Approximate values: calculated results with some random noise added.

The short answer is that the approximate HSE06 top of the highest hop in which the guest moves for diffusion of the Na(Mg)-V(Mg) complex in magnesium monoxide (q = -3) (remark: The guest and the vacancy have formal charges of one sign, so they may repel, and be kept together only by the definition) is about 1.91 eV.
If approximate HSE06 is used for diffusion of the Hf(In)-V(In) complex in indium monophosphide (q = -2), the resulting top of the highest hop in which the guest moves is 1.3 eV.
The approximate r2SCAN value of the top of the highest hop in which the guest moves for diffusion of the P(N)-V(N) complex in rock-salt zirconium(III) nitride is about 3.32 eV.
[approximate HSE06] The top of the highest hop in which the guest moves for N migration by the vacancy mechanism in InGaAs2 (P-4m2, ordered zinc-blende, on As's site, paired with a vacancy of As, charge +1) is 2.42 eV.
Approximate r2SCAN predicts the top of the highest hop in which the guest moves for Ru migration by the vacancy mechanism in TiC (Fm-3m, rock-salt, on Ti's site, paired with a vacancy of Ti) (remark: The search reached its limit of time before it had tried every likely hop, so a lower path is likelier than usual; The C atoms round a vacancy of Ti can bond to each other in many ways, of which a search meets only some) to be 4.9 eV.
When diffusion of the Ga(Zr)-V(Zr) complex in monoclinic zirconium(IV) oxide (q = -5) (remark: The guest and the vacancy have formal charges of one sign, so they may repel, and be kept together only by the definition) is treated with approximate r2SCAN, the top of the highest hop in which the guest moves is about 1.63 eV.
With the approximate r2SCAN functional, the top of the highest hop in which the guest moves for diffusion of the Ga(Rh)-V(Rh) complex in elemental rhodium works out to about 1.08 eV.
